# Properties predicted by machine learning (not first-principles results)

Q: What does ML-r2SCAN+rVV10 give for TlTmTe2 [#166]?
A: The shear modulus is 23.0 GPa.

Task: estimate the ML-r²SCAN result for Sr3Rh2O9 [#167].
Answer: estimated band gap 0.94 eV

Q: What does ML-r2SCAN+rVV10 give for amorphous S0.46Ge0.36Sn0.18 (remark: a learned potential made the glass)?
A: The formation energy is -0.21 eV/atom.

Q: What does ML-r²SCAN give for Rb2CaH4 [Pnma]?
A: The bulk modulus is 16.4 GPa.

Task: estimate the ML-GGA-PBEsol result for Be3SbP4 [#11].
Answer: shear modulus 45.6 GPa

Q: What does ML-r2SCAN with hybrid band edges give for amorphous Ba2Dy2O5 on 4H-SiC (remark: a learned potential made the glass; this method failed a lab check; 4f levels left out)?
A: The electron barrier is -0.31 eV.

Task: estimate the ML-r²SCAN result for PtGeO4 [#15].
Answer: mean lattice thermal conductivity with one isotope of each element at 300 K by the Boltzmann equation in r2SCAN 26.7 W/(m K)

Task: estimate the ML-HSEsol result for NaAlTi2O6 [#31].
Answer: estimated band gap 4.26 eV

Task: estimate the ML-HSE06+D3 result for TlBaAsS4 [R3m].
Answer: formation energy -0.87 eV per atom

Task: estimate the ML-r2SCAN and HSE06 result for CsNa3(NO3)4 [#155].
Answer: electronic permittivity 2.13

Task: estimate the ML-r²SCAN result for β-Ga2O3(-201) contacted by WIr.
Answer: interface energy 2.19 J/m²

Q: What does an ML model of a dielectric-dependent hybrid + spin-orbit coupling give for the junction between PbTiO3 and La0.5Y0.5Al0.5Sc0.5O3 grown on PbSn0.5Ti0.5O3(001) (remark: this method failed a lab check)?
A: The hole barrier from the first layer into the second is 1.14 eV.